Estimated by a model fitted to DFT

| Crystal | Theory | Remark | Work of separation [J m⁻²] |
|---|---|---|---|
| Fm-3m Pd(110) on R-3m B6As(10-11) | surrogate r2SCAN+rVV10 | this method failed a lab check: work of separation | 3.6 |